These calculated values have been blurred a little, so none is exact.

System: Mg on Ti's site next to a vacancy of O in rutile TiO2 (P42/mnm) (remark: sensitive to the host's soft mode); functional: approximate HSE06; association energy (neutral pair from neutral constituents, positive = bound): 5.43 eV.
For the metastable E(0/-) - E_VBM of Sc on Hf's site next to Y on Hf's site in monoclinic HfO2 (P21/c), approximate r2SCAN yields about 0.82 eV.
The value we adopt for the approximate r2SCAN bulk-to-interface segregation energy ΔE_seg (In0.5Al0.5As bulk reference) of Cd substituting for Al, Ga or In at the In0.5Al0.5As/In0.5Ga0.5As(001) interface (1.44×10¹⁴ per cm²) is about -0.16 eV.
Within the approximate r²SCAN+rVV10 with HSE06 band edges approximation, the conduction band step from BiI3 to Sb2Te2Se for the 2D heterostructure Sb2Te2Se/BiI3 takes the value about 0.34 eV.
The bulk-to-interface segregation energy ΔE_seg (Si0.5Ge0.5 bulk reference) for Pb_Ge or Pb_Si at the Si0.5Ge0.5/Si(110) interface (1.19×10¹⁴ per cm²) (remark: the alloy is an ordered stand-in), according to approximate r2SCAN, is about -0.09 eV.
Using approximate r2SCAN, we find that the upper limit of the migration energy for three-dimensional diffusion for Cu interstitial migration in α-quartz GeO2 (q=+2, unpaired electrons: 1) is about 1.60 eV.
